Within ML-r²SCAN, O₄SrZn₃ (Pmn2₁) is found to have a hole mass of 2.48 m_e.
Within ML-r²SCAN, 77.9SiO₂–5.3Y₂O₃–11.6SrO–5.3TiO₂ glass (mol%) (remark: a learned potential made the glass) is found to have a predicted gap with tail states of 3.65 eV.
Within ML-r²SCAN, a (321)-oriented CuIr₃ surface (I4/mcm) is found to have a surface energy of 2.52 J/m².
Within ML-r²SCAN+U, Y4Cu3WO12 (P63/mmc) is found to have an energy of formation of -2.64 eV per atom.
a (001)-oriented Ga₃MnO₈ surface (Immm) was studied in ML-r²SCAN, where its adsorption energy of CO by r2SCAN equals -0.89 eV.
amorphous Si76Y20Ca4 oxynitride with 37% N was studied in ML-r²SCAN+rVV10 (remark: a learned potential made the glass), where its Young's modulus equals 123 GPa.
Within ML-r²SCAN+rVV10, amorphous Ta52Hf31La17 oxide (remark: a learned potential made the glass) is found to have a density of 8.04 g/cm³.
Ni_Cu in AgCu₂PS₄ (I-42m) (growth conditions most conducive to defect formation) was studied in ML-r²SCAN with HSE06 band edges (remark: further charges may be stable), where its formation energy with Fermi level in mid gap equals 0.80 eV.
Within ML-r²SCAN+rVV10, TmTl(100) on a KNdS₂(0001) substrate (remark: this method failed a lab check) is found to have a work of separation of 0.28 J/m².
Within ML-r²SCAN, Cu₂Se₃SnTeZn (Cm) is found to have an energy of formation of -0.41 eV per atom.
InAs/In0.0625Ga0.9375As0.3125Sb0.6875 on GaSb(001) was studied in ML-HSE06+SOC (remark: this method failed a lab check), where its electron barrier from the first layer into the second equals 0.52 eV.
InTa₂Ti₄ (C2/m) was studied in ML-r²SCAN, where its bulk modulus equals 128 GPa.
amorphous In₁₅.₅Zn₁₅.₁Sn₅.₅Al₅.₉O₅₈.₁ was studied in ML-r²SCAN+rVV10 (remark: a learned potential made the glass), where its Young's modulus equals 110 GPa.
Within ML-r²SCAN, Al₅C₃N (P6₃mc) is found to have a mean linear thermal expansion at 300 K of 5.3 ppm/K.
AsBiMo₂ (P2₁/c) was studied in ML-r²SCAN, where its mean linear thermal expansion at 300 K equals 9.3 ppm/K.
the Au₃Cu/SiGe(001) contact was studied in ML-r²SCAN with HSE06 band edges (remark: this method failed a lab check), where its electron barrier equals 0.78 eV.
C_In in CdGeIn₂P₄ (I-4) was studied in ML-HSE06 (remark: further charges may be stable), where its transition level above valence band (0/-1) equals 1.08 eV.
YTlSn (I41/amd) was studied in ML-r²SCAN+rVV10, where its predicted band gap equals 0.00 eV.
A dilute Mg solute in Au (Fm-3m) was studied in ML-r²SCAN, where its heat of solution from its element equals -1.63 eV.
amorphous silicon-antimony-selenium (9 at.% Si, 25 at.% Sb and 66 at.% Se) was studied in an ML model of a learned potential, where its density equals 4.59 g/cm³.
Within ML-r²SCAN on a learned potential's paths, interstitial aluminum (Alᵢ) diffusion in AlC₂Mo₂Re (P4/mmm) (path: the easiest) is found to have a migration barrier of 0.58 eV.
CaTl (Pm-3m) was studied in ML-r²SCAN, where its resistivity at 300 K equals 17.3 μΩ cm.
Within ML-r²SCAN, HfFeRuAu (F-43m) is found to have a plasma frequency of 3.62 eV.
B₄S₇Sn (Pmn2₁) was studied in ML-r²SCAN+rVV10, where its bulk modulus equals 63 GPa.